Estimates for ideal, clean interfaces

[ML-r2SCAN+rVV10] P4/nmm BiOCl(001) on R-3m CaGa2As2(10-14): work of interfacial separation = 0.5 J/m2
[ML-r2SCAN+rVV10] hexagonal Co (0001) deposited on tetragonal Nb21S8 (100): work of interfacial separation = 3.6 J/m2
[ML-r2SCAN+rVV10] monoclinic Ba3P14 (010) deposited on cubic MgSe2 (100): work of interfacial separation = 0.4 J/m2
[ML-r2SCAN+rVV10] tetragonal NbPd3 (001) deposited on rock-salt NdN (100) (remark: this method failed a lab check: work of separation): work of interfacial separation = 2.5 J/m2
[ML-r2SCAN+rVV10] P6/mmm BaAg5(0001) on P6/mmm HfB2(0001): work of interfacial separation = 3.4 J/m2
[ML-r2SCAN+rVV10] trigonal Ta2C (0001) deposited on 4H-CdBr2 (0001) (remark: this method failed a lab check: work of separation): work of interfacial separation = 0.6 J/m2
[ML-r2SCAN+rVV10] hexagonal Cd (0001) deposited on Mn5Si3-type Y5Si3 (10-10): work of interfacial separation = 1.9 J/m2
[ML-r2SCAN+rVV10] cubic CrN (100) deposited on orthorhombic FeSe2 (101): work of interfacial separation = 0.9 J/m2